Machine-learning estimates, not calculations

compound	space group	case	method	remark	result
α-Al2O3	-	nearest-neighbour configuration of interstitial Na and a single K interstitial	ML-estimated HSE06	shallow levels aren't counted	+2/0 thermodynamic level (from VBM) 6.9 eV
beta-Si3N4	P63/m	first-neighbour pair formed by an extra K atom between lattice sites and Ag at a site normally held by Si	ML-predicted HSE06	-	binding energy (positive if they attract) (between neutral defects) 5.77 eV
monoclinic HfO2	-	+3 state of diffusing W interstitials	estimated r2SCAN	-	energy barrier for diffusion (excluding formation) 2.81 eV
4H-SiC	-	complex of Pt substituting for Si and Sc occupying one Si site at nearest-neighbour separation	ML-predicted HSE06	-	Fermi-level-dependent binding energy at mid-gap 0.05 eV